Read every value below as a machine-learned estimate of what the stated method would give, not as a calculation or measurement. Some random noise has been added.

For the interface segregation energy (lowest-energy interface site minus semiconductor bulk site) of Ge on the Si sublattice at the boundary between Si(001) and a film of VN (remark: an idealized interface), ML-r2SCAN yields -0.1 eV.
Here the dopant segregation energy (positive if the dopant prefers the semiconductor interior to every interface site) for Zn substituting for Si at the ErZn12/SiGe(110) interface (remark: an idealized interface) is given by ML-r2SCAN as -1.2 eV.
This section concerns Cr at an interstitial site at the interface of Ge(110) with an overlayer of Mo3Ge (remark: an idealized interface), whose segregation energy (energy change on moving the dopant from inside the semiconductor to its most stable interface site) in ML-r2SCAN is about -2.5 eV.
Applied to the ZrSi/Ge(001) interface with the Ga-on-Ge substitution (remark: an idealized interface), ML-r2SCAN gives the segregation energy per dopant atom as about -0.66 eV.
The ML-r2SCAN number for the dopant segregation energy of an interstitial Ru atom at an interface site in the ZrGe (FeB type)/Ge(001) stack (remark: an idealized interface) is -3.2 eV.
The ML-r2SCAN result for the segregation energy per dopant atom of the YGe (CrB type)/Si(111) interface with substitutional B on the Si site (remark: an idealized interface) is -1.1 eV.
In this work, the dopant segregation energy (best interface site relative to the semiconductor interior, negative if the interface is preferred) for one Ti atom in an interstitial position at the buried interface of HfNi2Si2-covered Si(001) (remark: an idealized interface) at the ML-r2SCAN level is -2.4 eV.
ML-r2SCAN dopant segregation energy (positive if the dopant prefers the semiconductor interior to every interface site) for B at an interstitial site at the boundary between Si(110) and a film of Ir2Si (remark: an idealized interface): -3.71 eV.
The ML-r2SCAN result for the interface segregation energy (lowest-energy interface site minus semiconductor bulk site) of an interstitial Na atom at the interface of Si(001) with an overlayer of amorphous Si0.9Ge0.1O2 (remark: an idealized interface; a learned potential made the glass) is -4.5 eV.
In ML-r2SCAN, the bulk-to-interface transfer energy (dopant energy at the best interface site minus that in the semiconductor) associated with an extra Ni atom between lattice sites at the buried interface of Pt2Si-covered SiGe(110) (remark: an idealized interface) is -1.5 eV.
Estimated best-site segregation energy for the Ca5Ge3 (relaxed from COD 1525750)/Ge(001) heterointerface hosting an extra Ta atom between lattice sites (remark: an idealized interface) (ML-r2SCAN): -1.5 eV.
